Machine-learning estimates for materials that may not exist (not calculations)

ML-DFT-HSE06 run on Dy2TeSe2 (space group Ama2) (remark: 4f levels left out) finished: estimated band gap = 1.88 eV
ML-DFT-HSE06 run on Li2Ge7AsP3 (space group P3m1) finished: estimated band gap = 0.63 eV
ML-DFT-HSE06 run on Na2AgAsS4 (space group I-4) finished: estimated band gap = 2.54 eV
ML-DFT-HSE06 run on CaLaMgSbO6 (space group P21) finished: estimated band gap = 5.74 eV
ML-DFT-HSE06 run on BiP3S6 (space group P213) finished: estimated band gap = 2.89 eV
ML-DFT-HSE06 run on PbTa2O8 (space group C2/m) finished: estimated band gap = 2.76 eV
ML-DFT-HSE06 run on VSi2O2N3 (space group Cmcm) finished: estimated band gap = 2.03 eV
ML-DFT-HSE06 run on Sc4GeAs2Te (space group I-42m) finished: estimated band gap = 0.00 eV
ML-DFT-HSE06 run on ZrSnGe2O7 (space group C2) finished: estimated band gap = 3.94 eV
ML-HSE06+D3 run on BiSb3As6 (space group R3m) finished: estimated band gap = 0.00 eV
ML-DFT-HSE06 run on Li3CuH4 (space group Pmn21) finished: estimated band gap = 3.32 eV
ML-DFT-HSE06 run on CsAlPOF7 (space group P21/c) finished: estimated band gap = 8.53 eV